Estimates, from a fitted model

Columns: ML-estimated bandgap [eV]; ML-estimated incompressibility [gigapascals]
FeCu₂Sn₀.₇Ge₀.₃Se₄: 1.15 60
monoclinic AsNb₂Rb₃S₁₁ [Cc, no. 9]: 2.04 18.4
Ba2AgGe3: 0.33 48.1
Ag₃TaO₄: 2.02 93
Na₂Zn₂Te₃: 2.15 26.2
Li₀.₁Na₀.₉AsSe₂: 1.72 21.3
tetragonal Na₂ZnSnS₄ [I4̄, no. 82]: 2.67 29.9
Sr₄CaTe₂WO₅: 1.44 67
AgSbS₃: 1.59 29.7
Nd₂IN₃O: 2.35 59
Pb₃LiSn₂O₆: 2.36 31.8
H₂Tb₄O₇: 4.75 122
Ca0.16Zn0.84O: 3.51 120
Na₀.₅K₁.₅Te: 2.60 16.0
BaCr2S4: 1.46 67
PrBiW₂O₉: 3.28 93
Cu₀.₁₃Ag₀.₈₇I: 2.73 25.0
CdYClO₂: 4.10 84
Sr2LaSbO6: 4.04 127
cobalt phosphoselenide: 0.43 148
Eu₂ZnGe₂TeS₆: 2.12 43.8
Cs2MnBr6: 2.16 12.1
LuIn2.4La0.6S6: 1.39 71
CaBr0.1Cl0.9F: 7.72 54
Se0.3S0.7: 2.29 10.4
CuHgS2: 0.94 68
CaGd₂Ta₂Sb₂O₁₄: 4.11 151
CaCeO₃: 3.85 120
Ca₂ZnAs₂: 1.49 53
Sb₂Te₂.₉Se₀.₁: 0.30 35.6
Sr₈.₀₀₇Ge₂.₀₄₃Bi₇.₉₄₉Se₂₃.₇₆S₀.₂₄: 0.72 41.0
Ca₀.₃₇Fe₀.₆₃O: 1.74 112